## Co16Al14SiB (space group Cmmm)
ML-r2SCAN results
enthalpy of formation: -0.49 eV/atom

## (001)-oriented triclinic C₁₂H₉NO₄ surface (space group P1̄, #2)
ML-r2SCAN results
E_surf: 0.08 J/m²